Machine-learning estimates:

ML-r²SCAN+rVV10 with HSE06 band edges run on Fm-3m Pt(110)/Imma Zn2SnO4(001) [spinel (100)] (remark: this method failed a lab check) finished: Schottky barrier Φn = 0.68 eV
ML-r²SCAN+rVV10 with HSE06 band edges run on Fm-3m ThN(100)/P-3m1 MgBr2(0001) (remark: this method failed a lab check) finished: Schottky barrier Φn = 0.02 eV